Rough figures, taken from calculations and perturbed at random.

In approximate hybrid DFT (HSE06), the barrier to migration in the [1 0 0] direction associated with Fe diffusing interstitially in ordered ferroelectric hafnium zirconate (charge state +3, unpaired electrons: 1) (remark: If the spin changes on the way, to 3 unpaired electrons, the barrier in r2SCAN in the smaller cell could be as low as 2.37 eV; If the spin changes on the way, to 5 unpaired electrons, the barrier in r2SCAN could be as low as 2.23 eV; If the spin changes on the way, to 5 unpaired electrons, the barrier in HSE06 could be as low as 2.06 eV) is about 3.54 eV.
According to approximate DFT (r2SCAN), the segregation energy from bulk In<sub>0.5</sub>Al<sub>0.5</sub>As for interfacial B occupying Al or In lattice sites in the In<sub>0.5</sub>Al<sub>0.5</sub>As/InP(001) heterostructure (incorporated dose: 1.43x10^14 at/cm2) equals -0.30 eV.
The approximate DFT (r2SCAN) value of the highest solute-jump saddle-point energy E<sub>sp</sub> for the Y–vacancy pair moving on the Ti sublattice in rutile titania (charge state -5) (remark: The guest and the vacancy have formal charges of one sign, so they may repel, and be kept together only by the definition) is 1.29 eV.
Approximate hybrid DFT (HSE06) | a pair made of a N-for-O substitution and H in an interstitial position in cubic scandium(III) oxide | association energy (positive means attraction) for neutral pair from neutral constituents | about 4.93 eV
As for an interstitial Cl atom at the GaP-on-Si(001) interface (incorporated dose: 1.69x10^14 at/cm2), the segregation energy from bulk Si with approximate hybrid DFT (HSE06) comes out at -0.10 eV.
The approximate dielectric-dependent hybrid with spin–orbit coupling functional places the VBM of CaSnO<sub>3</sub> relative to CaHf<sub>0.75</sub>Ge<sub>0.25</sub>O<sub>3</sub> for the junction between CaSnO<sub>3</sub> and CaHf<sub>x</sub>Ge<sub>1−x</sub>O<sub>3</sub> (x = 0.75), pseudomorphic on CaHf<sub>0.75</sub>Ge<sub>0.25</sub>O<sub>3</sub>(001) at about -0.45 eV.
The predicted hole Schottky barrier for PtSb/ZnO(10-10) (remark: this method failed its lab check), using approximate r²SCAN with HSE06 band edges, is about 2.08 eV.
The value we adopt for the approximate DFT (r2SCAN) segregation energy normalised per defect of a Ru (10-15) grain boundary with O at interstitial site 2, substitutional S at the loose site and substitutional C at the tight site is -1.6 eV.
Note on Sb migration by the interstitial mechanism in In2O3 (Ia-3, bixbyite, charge +5) (remark: In r2SCAN a form with the displaced host atom further from the guest, or the host further rearranged, lies up to 1.4 eV below the lowest compact form): 3D migration barrier with approximate hybrid DFT (HSE06) is 2.0 eV.
